Estimates, from a fitted model

Columns: ML-estimated band gap energy [eV]; ML-estimated modulus of rigidity [GPa]; ML-estimated bulk modulus K [gigapascals]
copper nickel tin sulfide Cu2NiSnS4 | 1.22 26 72
dysprosium iron sulfide DyFeS3 | 0.80 38 80
ZnSc2S1.84Se2.16 | 1.63 30 76
chromium indium selenide CrInSe3 | 0.90 22 44
potassium sodium phosphide KNa2P (Fm-3m, no. 225) | 1.46 16 27
niobium cadmium sulfide Nb2CdS6 | 1.26 24 53
Ge3Na2NiS8 | 2.21 14 28
lithium zinc iron oxide LiZnFeO3 | 2.17 64 150
GaTaO3.8Cl0.2 | 4.29 66 170
K0.96Rb0.04Ta3Te2O12 | 4.00 42 75
CdO5S2 | 4.54 14 27
Cu3Ge0.3Sb0.7Se4 | 0.53 23 63
Sr3H2C2O8 | 6.61 27 56
La0.9Bi0.1ZnPO | 1.38 44 80
BiNaOSe | 1.09 23 49
LaDySnS4 | 1.73 33 66